Estimates for ideal, clean interfaces

At the ML-r2SCAN+rVV10 level, I41/amd TbVO4(110) on R-3 Y6WO12(01-12) shows an ideal work of separation of 1.78 J/m². At the ML-r2SCAN+rVV10 level, half-Heusler LiAlGe(110) on an orthorhombic AlO₂H(100) substrate shows an ideal work of separation of 0.82 J/m². According to ML-r2SCAN+rVV10, hexagonal AuSn(0001) on a MgCu2-type ScNi₂(111) substrate has an ideal work of separation of 3.08 J/m². According to ML-r2SCAN+rVV10, R-3m Al4C3(0001) on Fm-3m Ar(111) has an ideal work of separation of 0.18 J/m². According to ML-r2SCAN+rVV10, tetragonal Pd₄Se(001) on a β-Co(111) substrate has an ideal work of separation of 3.2 J/m². At the ML-r2SCAN+rVV10 level, R-3c Zr3O(0001) on Pm-3m NbRh3(111) shows an ideal work of separation of 5.01 J/m². At the ML-r2SCAN+rVV10 level, hexagonal tungsten carbide (101̄0) on a tetragonal tribarium silicate (001) substrate (remark: this method failed a lab check: work of separation) shows an ideal work of separation of 0.82 J/m². At the ML-r2SCAN+rVV10 level, body-centered cubic molybdenum(100) on an orthorhombic nickel germanide (101) substrate shows an ideal work of separation of 4.27 J/m². At the ML-r2SCAN+rVV10 level, I4/mcm Hf2Ge(101) on Pbam Ru5Si3(010) shows an ideal work of separation of 4.17 J/m². At the ML-r2SCAN+rVV10 level, P-3m1 AgScSe2(10-10) on Fddd Sc2Se3(001) shows an ideal work of separation of 0.42 J/m². According to ML-r2SCAN+rVV10, I-42d MgSiAs2(001) on I4/mmm Rb2HgO2(001) has an ideal work of separation of 0.45 J/m². According to ML-r2SCAN+rVV10, rhombohedral nickel(II) sulfide (112̄0) on an α-Li₂O(111) substrate (remark: this method failed a lab check: work of separation) has an ideal work of separation of 0.5 J/m². According to ML-r2SCAN+rVV10, Mn5Si3-type pentatitanium trisilicide (0001) on a MAX-phase V₂GaC(0001) substrate has an ideal work of separation of 4.75 J/m². According to ML-r2SCAN+rVV10, cubic lanthanum(111) on a tetragonal copper gallium sulfide (101) substrate (remark: this method failed a lab check: work of separation) has an ideal work of separation of 2.27 J/m². According to ML-r2SCAN+rVV10, cubic lanthanum tristannide (100) on a cubic antiperovskite Ca₃PN(100) substrate (remark: this method failed a lab check: work of separation) has an ideal work of separation of 1.43 J/m². At the ML-r2SCAN+rVV10 level, Fd-3m NdPt2(110) on P63/mmc V2GaC(0001) shows an ideal work of separation of 4.09 J/m².